Surrogate-model predictions

Compound	Space group	System	Functional	Remark	Result
monoclinic HfO2	-	In-on-Hf substitution and one N atom in an interstitial position side by side	surrogate HSE06	shallow levels aren't counted	ε(0/-2) referenced to the valence band edge 2.89 eV
diamond (carbon)	-	lattice vacancy adjacent to an interstitial vanadium atom	ML-predicted hybrid DFT (HSE06)	shallow levels aren't counted	(0/+1) donor level above the valence band 2.01 eV
cubic Y2O3	Ia-3	Cl_O-V_O pair	ML-estimated HSE06	shallow levels aren't counted	ε(+3/+2) above the valence band maximum 3.03 eV
alpha-GaN	-	Cl-on-N substitution and substitutional B on the Ga site on neighbouring sites	ML-predicted HSE06	shallow levels aren't counted	+2/0 thermodynamic level (from VBM) 2.94 eV
zinc-blende ZnSe	-	In_Zn-Ni_i pair	estimated HSE06	shallow levels aren't counted	ε(+2/+1) − E_V 0.57 eV
wurtzite AlN	-	hafnium on the aluminum site beside arsenic substituting for nitrogen	ML-predicted HSE06	shallow levels aren't counted	E(+1/0) − E_VBM 4.57 eV
bromellite (BeO)	-	interstitial K paired with one Mo atom in place of a host Be atom at nearest-neighbour distance	estimated HSE06	shallow levels aren't counted	energy of the +2/+1 transition above the valence band top 4.66 eV
BN	F-43m	nearest-neighbor pair of an iron atom occupying a boron site and substitutional carbon on the boron sublattice	ML-predicted HSE06	shallow levels aren't counted	transition level above valence band (0/-2) 5.35 eV
argutite (GeO2)	-	Co_i defect paired with C at a site normally held by Ge at nearest-neighbour distance	ML-HSE06	shallow levels aren't counted	transition level above valence band (+3/+2) 0.91 eV
InGaZnO4	P2/m	Sc on the Zn site next to a V_Ga vacancy, an ordered alloy	surrogate HSE06	shallow levels aren't counted	transition level for -1/-2 relative to the VBM 1.33 eV
4H-SiC	-	Cl replacing a C atom paired with O at a C site	ML-predicted HSE06	shallow levels aren't counted	ε(+2/+1) referenced to the valence band edge 2.06 eV
beta-Ga2O3	C2/m	As on Ga's site next to Be on Ga's site	ML-predicted HSE06	shallow levels aren't counted	energy of the +1/-1 transition above the valence band top 3.31 eV
A-type La2O3	-	empty La lattice site paired with Fe substituting for La at nearest-neighbour distance	estimated HSE06	shallow levels aren't counted	transition level above valence band (-4/-6) 5.09 eV
HfZrO4	Pc	C_Zr-Re_Hf complex, an ordered alloy	surrogate HSE06	shallow levels aren't counted	-3/-4 charge-state transition energy above the VBM 4.96 eV
α-Al2O3	-	P on the Al sublattice in the first coordination shell of the N-on-O substitution	ML-estimated HSE06	shallow levels aren't counted	thermodynamic charge transition level (-1/-3) from the valence band 6.73 eV
low quartz (SiO2)	-	Cu_i-Si_i pair	ML-HSE06	shallow levels aren't counted	(0/-1) level measured from the valence band maximum 6.42 eV